Approximate values from a learned model.

When YGe4Bi7Te16 (space group P2_12_12_1, #19) is calculated with ML-r²SCAN and r²SCAN+rVV10, the high-frequency dielectric constant is 23. When amorphous Ge34Ag6Te60 is calculated with ML-r²SCAN+rVV10 (remark: a learned potential made the glass), the formation energy per atom is 0.1 eV/atom. We ran ML-r2SCAN on amorphous Fe53B29P18 (remark: a learned potential made the glass) and found that its density ρ is 6.4 g/cc. We ran ML-r2SCAN on silver tetrathiophosphate (space group Pmn2_1, #31) (300 K) and found that its κ_lat without phonon-isotope scattering is 0.4 W m⁻¹ K⁻¹. We ran ML-r²SCAN+rVV10 on amorphous Al2O3–ZrO2–TiO2 (37 mol% Al2O3, 57.5 mol% ZrO2, 5.5 mol% TiO2) (remark: a learned potential made the glass) and found that its density ρ is 4.3 g/cc. When the neutral oxygen vacancy in Al3InO6 (space group Pna2_1, #33) (under oxygen-rich conditions) is calculated with ML-r2SCAN, the defect formation energy is 5.3 eV. When amorphous Ga9S91 (at.%) is calculated with ML-r²SCAN with HSE06's shift (remark: a learned potential made the glass; this method failed a lab check), the estimated band gap energy by the Tauc method is 2.2 eV. When HfSe2 monolayer/TaN(100) is calculated with ML-r²SCAN+rVV10, the work of separation without relaxation is 1.5 J m⁻². When a SrxPb1−xSnO3 (x = 0.5)/NaNbO3 heterostructure, (001) orientation, at the in-plane lattice constant of SrTiO3 is calculated with an ML model of a dielectric-dependent hybrid + SOC (remark: this method failed a lab check), the valence band discontinuity ΔEv (positive if higher in the first layer) is 0.8 eV. When CuZn(110) on SiO2(110) (rutile structure) is calculated with ML-r²SCAN+rVV10 (remark: this method failed a lab check), the separation work is 0.8 J m⁻². We ran ML-r²SCAN+rVV10 with HSE06 band edges on Ir(001) in contact with Sr2TiO4(001) and found that its n-type SBH is 0.7 eV. When lithium vacancy migration in ZnLiNaBr4 (space group Imma, #74) (ion charge: 1, path: the easiest) is calculated with ML-HSE06 on a learned potential's paths, the migration barrier Em is 0.2 eV.